Neural-network predictions for known or invented materials.

When CdTa2O6 [Pnma] is calculated with ML-GW (G0W0 from r2SCAN), the predicted energy gap is 5.01 eV.
We ran ML-DFT-HSE06 on a Cl_{O} center in Na3(CO3)F [R-3c] (remark: further charges may be stable) and found that its trap level Et − Ev (0/−1) is 3.95 eV.